Estimates, from a fitted model

Columns: ML-estimated melting point [K]; ML-estimated θ_D [kelvins]
FeSiPd: 1349 350
Gd3Mg2Sb3O14: 1981 490
Cs3GdBr6: 1006 120
PrAgO4: 1407 320
Cs2.4K0.6BiBr6: 889 120
La3In5: 1504 210
Ti6Fe7: 1724 500
GeC (germanium carbide): 2030 740
BrCl5: 189 140
Ca7H12Cl2: 1242 500
HfTl2P2S8: 1010 180
EuLu4Te7: 1695 180
KAlSe2: 1118 190
Pt3Si5Sm2: 1878 340
Lu(GaFe)2: 1437 300
Ag5GaO4: 1101 190